ML estimates for possibly hypothetical materials (not simulated directly).

Task: estimate the ML-r²SCAN result for Ca3Mg3Nb2Zn12Ni24Ag6 (space group P1).
Answer: bulk modulus B 124 GPa

Q: What does ML-r2SCAN+rVV10 give for cubic PbS(100)/hexagonal AlN(0001)B, fit 2 (remark: this method failed a lab check)?
A: The ideal work of separation (W_sep) is 1.59 J m-2.

Q: What does ML-PBE0 give for substitutional chlorine on the oxygen site in Sc₂O₃ (space group Ia3̄, cubic) (remark: further charges may be stable)?
A: The transition level ε(0/1−) measured from the VBM is 5.73 eV.

Q: What does ML-r²SCAN give for a (1 0 3) slab of Ag₂RuF₆ (space group P4/mnc, tetragonal)?
A: The surface formation energy is 0.32 J m-2.